A fitted model's guesses.

[ML-r2SCAN] Sn1 Ti2(0001) surface (#191): surface formation energy = 1.5 J/m^2
[an ML model of the study of adsorption in HSE06+D4 (starting from r2SCAN's structures)] TaMoC (P-3m1), (10-13) surface: HSE06+D4 adsorption energy of hydrogen = -1.4 eV
[ML-r2SCAN+rVV10] melt-quenched amorphous InGeSe (atomic ratio In:Ge:Se = 9:21:70) (remark: a learned potential made the glass): E = 17 GPa
[ML-r2SCAN+rVV10] orthorhombic RuAs2(001) deposited on cubic InP(111)A, coincidence cell 2 (remark: this method failed a lab check): work per unit area to separate the interface into two free surfaces = 1.9 J/m^2
[ML-r2SCAN] Mg4Ni2GaTi (P-6m2): rigidity modulus = 43 GPa
[ML-r2SCAN+rVV10 with HSE06 band edges] antifluorite Ir2P(100)/cubic CdS(110) interface (remark: this method failed a lab check): Schottky barrier Φ_n = 0.1 eV
[ML-r2SCAN] a-CoZrB (atomic ratio Co:Zr:B = 69:17:14) (remark: a learned potential made the glass; the modulus is about 15% above a fully relaxed glass's): E = 148 GPa
[ML-r2SCAN] Co3 Cu3 Pt24 Ti4 Zn6 (#166): enthalpy of formation = -0.5 eV per atom
[ML-r2SCAN+rVV10 with HSE06 band edges] TiN(110)/ML ZrS2 junction (remark: this method failed a lab check): Schottky barrier Φ_n = 0.3 eV
[ML-r2SCAN+rVV10 with HSE06 band edges] CuZn(110) on a MgO(110) substrate: Schottky barrier Φ_n = 3.0 eV
[ML-r2SCAN+rVV10] R-3c AlF3(01-12) on P4/nmm PrOBr(001) (remark: this method failed a lab check): work per unit area to separate the interface into two free surfaces = 0.3 J/m^2
[ML-r2SCAN] O4 Sr1 Zn3 (#65): conduction-band effective mass = 0.27 m_0
[ML-r2SCAN+rVV10] O6 Pt2 Si1 (#12), at T = 300 K: κ_lat without phonon-isotope scattering = 79 W/(m K)
[ML-r2SCAN] N1 Si3 Ti5(10-11) surface (#193): surface formation energy = 2.3 J/m^2
[ML-r2SCAN+rVV10 with HSE06 band edges] cubic MgSe(100)/NaCl-type NaI(110) junction: hole barrier from MgSe into NaI = 0.9 eV
[an ML model of a dielectric-dependent hybrid+SOC] AgTaO3–CaxPb1−xZrO3 (x = 0.5) heterointerface grown on GdScO3(001) (remark: this method failed a lab check): hole barrier from AgTaO3 into Ca0.5Pb0.5ZrO3 = -0.6 eV
[ML-HSE06] Ba3 Mn1 O9 V2(001) surface (#12), from the bulk band edges: valence band maximum below the vacuum level = 4.3 eV
[ML-r2SCAN with HSE06's shift] amorphous Ge12Si3Zn72Se13 (remark: a learned potential made the glass; this method failed a lab check): predicted Tauc band gap = 1.4 eV
[ML-r2SCAN] Bi1 Mo2 Na1 O6 (#225): predicted bandgap = 0.0 eV
[ML-r2SCAN] melt-quenched amorphous Si–Hf–B–O (18.2 at.% Si, 9.6 at.% Hf, 6.5 at.% B and 65.6 at.% O) (remark: a learned potential made the glass): static relative permittivity = 6.3
[ML-HSE06] As2 K3 Li1 O7(110) surface (#20), from the bulk band edges: valence band maximum below the vacuum level = 6.8 eV
[ML-r2SCAN+rVV10 with HSE06 band edges] P63/mmc Ti(0001) on Fddd Sc2Se3(001) (remark: this method failed a lab check): Schottky barrier Φ_n = 0.1 eV
[ML-r2SCAN+rVV10 with HSE06 band edges] Os(0001) on a corundum-type Ga2O3(01−12) substrate: Schottky barrier Φ_n = 1.5 eV
[ML-r2SCAN+U] Cr1 Mg2 O5(001) surface (#141): surface formation energy = 0.6 J/m^2